Estimates, from a fitted model

Columns: ML-estimated melting point T_m [K]; ML-estimated thermal conductivity κ [W m⁻¹ K⁻¹]; ML-estimated bulk modulus B [GPa]
lanthanum palladium oxide LaPd2O4 is 1697 4.4 158
Ca2SbN3 (Cmc21) is 1547 6.7 94
Sn0.1Si0.9 is 1342 22 88
intermetallic YbPt4 (I4/mmm) is 2152 23 204
SbSeN is 792 3.7 32.7
Gd2SeS2 is 1917 2.2 68
Sr5As4 is 1765 1.2 45.5
CsPrBr4 is 966 0.47 14.9
Ba2Mg(LaO3)2 is 2033 1.9 101
lithium selenide LiSe2 (I-42d) is 740 1.6 31.3
intermetallic Ni2Ir3 is 1941 70 292
potassium sodium chloride K0.59Na0.41Cl (Fm-3m) is 916 3.0 21.0
BiIF4 is 573 0.70 29.6
intermetallic CeSn2 is 1514 11 59
Pr26Sb9Ru8 is 1303 1.1 58